Machine-learning estimates for known or invented materials.

ML-r2SCAN with HSE06 band edges predicts that the VB–Si(110) interface (remark: this method failed a lab check) has an n-type Schottky barrier of 0.52 eV.

ML-r2SCAN with HSE06 band edges gives the TaNi2–SiGe(110) interface (remark: this method failed a lab check) an n-type Schottky barrier of 0.65 eV.